# Values estimated by a neural network (not first-principles results)

CaIr$_{2}$O$_{4}$ (space group Pbcn) (temperature: 300) was studied in ML-r2SCAN, where its isotropic average of the lattice thermal conductivity tensor at 300 K without isotopic disorder (phonon Boltzmann equation, r2SCAN meta-GGA) equals 12 W/m·K.
bismuth telluroiodide (space group F$\bar{4}$3m) (at 300 K) was studied in ML-r2SCAN+rVV10, where its κ$_{lat}$ without phonon-isotope scattering equals 0.9 W/m·K.
Within ML-r2SCAN, BaAl$_{2}$SiO$_{3}$N$_{2}$ (space group P2$_{1}$2$_{1}$2$_{1}$) is found to have an isotropic average of the lattice thermal conductivity tensor at 300 K without isotopic disorder (phonon Boltzmann equation, r2SCAN meta-GGA) of 3.1 W/m·K.
Within ML-r2SCAN+rVV10, CsAgSnTe3 (space group Cmc21) (temperature: 300) is found to have an isotropic average of the lattice thermal conductivity tensor at 300 K without isotopic disorder (phonon Boltzmann equation, r2SCAN meta-GGA) of 0.4 W/m·K.
NaScTe$_{2}$ (space group R$\bar{3}$m) (at 300 K) was studied in ML-r2SCAN+rVV10, where its κ$_{lat}$ without phonon-isotope scattering equals 3.1 W/m·K.
Within ML-r2SCAN+rVV10, K$_{2}$FeTe$_{2}$ (space group Ibam) (at 300 K) is found to have a κ$_{lat}$ without phonon-isotope scattering of 1.2 W/m·K.
Within ML-r2SCAN+rVV10, RuMo2S4 (space group P-1) is found to have an isotropic average of the lattice thermal conductivity tensor at 300 K without isotopic disorder (phonon Boltzmann equation, r2SCAN meta-GGA) of 20 W/m·K.
PbPoS$_{3}$ (space group R3c) (at 300 K) was studied in ML-r2SCAN+rVV10, where its κ$_{lat}$ without phonon-isotope scattering equals 1.0 W/m·K.
PaHSe$_{2}$ (space group R3m) was studied in ML-r2SCAN+rVV10, where its isotropic average of the lattice thermal conductivity tensor at 300 K without isotopic disorder (phonon Boltzmann equation, r2SCAN meta-GGA) equals 13 W/m·K.
Within ML-r2SCAN, Ca2ZrTiTh2O10 (space group P-1) is found to have an isotropic average of the lattice thermal conductivity tensor at 300 K without isotopic disorder (phonon Boltzmann equation, r2SCAN meta-GGA) of 2.7 W/m·K.
Within ML-r2SCAN+U, CoZr(BSe$_{3}$)$_{2}$ (space group R$\bar{3}$) (at 300 K) is found to have a κ$_{lat}$ without phonon-isotope scattering of 4 W/m·K.
Within ML-r2SCAN, AgCo$_{2}$TaS$_{4}$ (space group P$\bar{4}$2m) is found to have an isotropic average of the lattice thermal conductivity tensor at 300 K without isotopic disorder (phonon Boltzmann equation, r2SCAN meta-GGA) of 2.4 W/m·K.
Within ML-r2SCAN, strontium zinc silicate (space group P$\bar{4}$2$_{1}$m) (at 300 K) is found to have a κ$_{lat}$ without phonon-isotope scattering of 2.5 W/m·K.
yttrium orthoferrite (space group Pnma) (at 300 K) was studied in ML-r2SCAN+U, where its κ$_{lat}$ without phonon-isotope scattering equals 6 W/m·K.
Within ML-r2SCAN, Na$_{2}$LiAlSb$_{2}$ (space group P1) (at 300 K) is found to have a κ$_{lat}$ without phonon-isotope scattering of 1.6 W/m·K.
Within ML-r2SCAN+rVV10, Ra$_{3}$I$_{2}$Cl$_{4}$ (space group Fm$\bar{3}$m) (at 300 K) is found to have a κ$_{lat}$ without phonon-isotope scattering of 1.1 W/m·K.